1. amorphous Si–Se (54 at.% Si and 46 at.% Se): ML-r2SCAN+D3 (remark: a learned potential made the glass) form. energy -0.27 eV/atom
2. amorphous Si90Mg10 oxynitride with 6% N: ML-r²SCAN (remark: a learned potential made the glass) form. energy -2.77 eV/atom
3. amorphous Se84Ta16 oxynitride with 36% N: ML-r²SCAN (remark: a learned potential made the glass) form. energy -1.27 eV/atom
4. amorphous SiTiLaOx (Si:Ti:La = 76:16:8): ML-r²SCAN (remark: a learned potential made the glass) form. energy -3.02 eV/atom
5. amorphous Ge–As–Se (41 at.% Ge, 7 at.% As and 52 at.% Se): ML-r2SCAN+D3 (remark: a learned potential made the glass) form. energy -0.12 eV/atom
6. amorphous Ge61Si5Se34: ML-r2SCAN+D3 (remark: a learned potential made the glass) form. energy -0.06 eV/atom
7. amorphous AlTaSiOx (Al:Ta:Si = 57:30:13): ML-r²SCAN (remark: a learned potential made the glass) form. energy -3.04 eV/atom
8. amorphous SiLaOx (Si:La = 91:9): ML-r²SCAN (remark: a learned potential made the glass) form. energy -2.99 eV/atom
9. amorphous As–Se–S (7 at.% As, 88 at.% Se and 5 at.% S): ML-r2SCAN+D3 (remark: a learned potential made the glass) form. energy 0.07 eV/atom
10. amorphous SrTiSiOx (Sr:Ti:Si = 39:38:23): ML-r²SCAN (remark: a learned potential made the glass) form. energy -3.19 eV/atom
11. amorphous Si-Sc-Ti-O-N (cation ratio Si:Sc:Ti = 65:26:9, N/(N+O) = 0.3): ML-r²SCAN (remark: a learned potential made the glass) form. energy -2.50 eV/atom
12. amorphous Ge–Si–S (62 at.% Ge, 13 at.% Si and 25 at.% S): ML-r2SCAN+D3 (remark: a learned potential made the glass) form. energy -0.12 eV/atom
13. amorphous Sb–Te–Se–S (14 at.% Sb, 47 at.% Te, 6 at.% Se and 33 at.% S): ML-r2SCAN+D3 (remark: a learned potential made the glass) form. energy 0.01 eV/atom
14. amorphous AlLaSiOx (Al:La:Si = 75:15:10): ML-r²SCAN (remark: a learned potential made the glass) form. energy -3.22 eV/atom
15. amorphous Si72Al28 oxide: ML-r²SCAN (remark: a learned potential made the glass) form. energy -2.94 eV/atom
16. amorphous YAlSiOx (Y:Al:Si = 46:44:10): ML-r²SCAN (remark: a learned potential made the glass) form. energy -3.42 eV/atom
17. amorphous As–Se–S (31 at.% As, 13 at.% Se and 56 at.% S): ML-r2SCAN+D3 (remark: a learned potential made the glass) form. energy -0.01 eV/atom
18. amorphous Si-Mg-Y-O-N (cation ratio Si:Mg:Y = 57:37:6, N/(N+O) = 0.35): ML-r²SCAN (remark: a learned potential made the glass) form. energy -2.29 eV/atom
19. amorphous SiMgOx (Si:Mg = 83:17): ML-r²SCAN (remark: a learned potential made the glass) form. energy -2.91 eV/atom
20. amorphous ScSiSrOx (Sc:Si:Sr = 46:32:22): ML-r²SCAN (remark: a learned potential made the glass) form. energy -3.39 eV/atom
21. amorphous SiTaAlYOx (Si:Ta:Al:Y = 34:32:28:6): ML-r²SCAN (remark: a learned potential made the glass) form. energy -3.02 eV/atom
22. amorphous Si-Al-O-N (cation ratio Si:Al = 52:48, N/(N+O) = 0.38): ML-r²SCAN (remark: a learned potential made the glass) form. energy -2.22 eV/atom
23. amorphous Se43Ga8S49: ML-r2SCAN+D3 (remark: a learned potential made the glass) form. energy -0.03 eV/atom
24. amorphous SiLaAlOx (Si:La:Al = 38:35:27): ML-r²SCAN (remark: a learned potential made the glass) form. energy -3.30 eV/atom
25. amorphous Ga–As–Te–S (22 at.% Ga, 11 at.% As, 60 at.% Te and 7 at.% S): ML-r2SCAN+D3 (remark: a learned potential made the glass) form. energy -0.14 eV/atom
26. amorphous As41Si8Se51: ML-r2SCAN+D3 (remark: a learned potential made the glass) form. energy -0.09 eV/atom
27. amorphous Ge–As–Te (6 at.% Ge, 48 at.% As and 46 at.% Te): ML-r2SCAN+D3 (remark: a learned potential made the glass) form. energy 0.12 eV/atom
28. amorphous Ge26As14Se35Te25: ML-r2SCAN+D3 (remark: a learned potential made the glass) form. energy -0.04 eV/atom
29. amorphous SiScYZnOx (Si:Sc:Y:Zn = 38:33:15:14): ML-r²SCAN (remark: a learned potential made the glass) form. energy -3.20 eV/atom
30. amorphous Bi45Ge15Si5Te35: ML-r2SCAN+D3 (remark: a learned potential made the glass) form. energy -0.12 eV/atom
31. amorphous Sb29Si17Te31Se23: ML-r2SCAN+D3 (remark: a learned potential made the glass) form. energy -0.09 eV/atom
32. amorphous AlYSiTiOx (Al:Y:Si:Ti = 41:42:13:4): ML-r²SCAN (remark: a learned potential made the glass) form. energy -3.40 eV/atom